Neural-network predictions for possibly hypothetical materials (not first-principles results).

Calculations on interstitial N in GaGeSi2N5 in Cm with ML-HSE06 (remark: further charges may be stable) yield a transition level above valence band (0/-1) of 2.41 eV. With ML-HSE06, we obtain for a Te-for-Br substitution (TeBr) in NpBr3 in P2_1/m (remark: further charges may be stable) a transition level above valence band (0/-1) of 1.40 eV. Calculations on a N-for-S substitution (NS) in Rb2Mn3S4 in Ibam with ML-DD-RSH-CAM (remark: further charges may be stable) yield a transition level above valence band (0/-1) of 2.05 eV. Calculations on N on Te's site in MoTe2 in P-6m2 with ML-r2SCAN+rVV10 with HSE06 band edges (remark: further charges may be stable) yield a transition level above valence band (0/-1) of 0.57 eV. With ML-HSE06, we obtain for As vacancy in Be2Ge2As3P in C2 (remark: further charges may be stable) a transition level above valence band (0/-1) of 0.77 eV. With ML-DD-RSH-CAM, we obtain for a K-on-Cd antisite defect (KCd) in K2CdGeS4 in Pmn2_1 (remark: further charges may be stable) a transition level above valence band (0/-1) of 1.30 eV. Calculations on a N-for-S substitution (NS) in AgBiP2S6 in P-1 with ML-HSE06 (remark: further charges may be stable) yield a transition level above valence band (0/-1) of 0.21 eV. With ML-DD-RSH-CAM, we obtain for a Te monovacancy (VTe) in MgZn3Te4 in P-43m (remark: further charges may be stable) a transition level above valence band (0/-1) of 2.18 eV. With ML-r2SCAN with HSE06 band edges, we obtain for Sn vacancy in CaSnO3 in I4/mcm (remark: further charges may be stable) a transition level above valence band (0/-1) of 1.88 eV. With ML-DD-RSH-CAM, we obtain for F on O's site in GaOF in R-3 (remark: further charges may be stable) a transition level above valence band (0/-1) of 7.04 eV. Calculations on Ti on Nb's site in Li5NbO5 in C2/m with ML-HSE06 (remark: further charges may be stable) yield a transition level above valence band (0/-1) of 0.93 eV. With ML-HSE06, we obtain for a H-on-N antisite defect (HN) in C5H11NO in P2_1/c (remark: further charges may be stable) a transition level above valence band (0/-1) of 5.47 eV.